Output of a DFT surrogate for materials that may not exist.

Within ML-r²SCAN+rVV10 with HSE06 band edges, GaF3(11-20) covered by Pt(111), fit 3 (remark: this method failed a lab check) is found to have an electron barrier of 1.84 eV. Within ML-r²SCAN+rVV10, Rb2TcIBr5 in P21 is found to have an estimated band gap of 1.56 eV. Within ML-HSE06 hybrid DFT, a Mn-on-In substitution (MnIn) in AgHg2InTe4 in I-42m (remark: further charges may be stable) is found to have a transition level above valence band (0/-1) of 0.01 eV. Within ML-r²SCAN+rVV10 with HSE06 band edges, a V(110)/SrMoO4(001) stack is found to have an electron barrier of 0.68 eV. Li2Sc2ZrS6 in C2/c was studied in ML-r²SCAN+rVV10, where its mean electron mass equals 0.70 electron masses. Within ML-r2SCAN meta-GGA, cesium chlorate in R3m is found to have an energy of formation of -0.84 eV per atom. CaPd2AsSb in I4/mmm was studied in ML-HSE06 hybrid DFT, where its estimated band gap equals 0.00 eV. C15H11N3O6 in P-1 was studied in ML-r²SCAN+rVV10, where its hole mass equals 9.3 m_e.